NbN (Fm-3m) was studied in ML-DFT (r2SCAN), where its phonon free energy at 200 K equals 46.6 meV/atom.
FeCd2MgSe4 (I-4) was studied in ML-r2SCAN+SOC, where its electronic band gap at the r2SCAN+SOC level equals 0.78 eV.
tetragonal AgAuF4(100) on cubic CdSe(110) was studied in ML-r2SCAN+rVV10, where its shortest film–substrate distance equals 2.23 Å.
Within ML-r2SCAN shifted to the HSE06 gap, Hg5O4Cl2 (Ibam) is found to have a Δn (long-wavelength limit) of 0.069.
Mn2Pr3Sb3O14 (R-3m) was studied in ML-hybrid DFT (HSE06), where its α_e equals 34.6 Å³ per formula unit.
Within ML-DFT (r2SCAN), Nb16MgCa7O32 (P21/c) is found to have a Debye temperature (Θ_D) of 559 K.
GaScK2Br6 (R-3) was studied in ML-r2SCAN+rVV10 shifted to the HSE06 gap, where its α_direct at λ = 589 nm equals 0.0 per μm.
Within ML-DFT (r2SCAN), Mo2ZrMg2Hf3O16 (Cmmm) is found to have a valence-band separation E_v1 − E_v2 of 0.239 eV.
Within ML-DFT (r2SCAN), BaCaNi3 (P3m1) is found to have a molecular-field ordering temperature of 153 K.
Within ML-DFT (r2SCAN), CaHgSnTe2 (Pm) is found to have a mass density of 6.22 g cm⁻³.
Within ML-DFT (r2SCAN), Ga3Co10Pr (Fmm2) is found to have a mass density of 8.48 g cm⁻³.
Ta2CeB4 (Immm) was studied in ML-DFT (r2SCAN), where its √⟨v_F²⟩ equals 3.47 ×10⁵ m/s.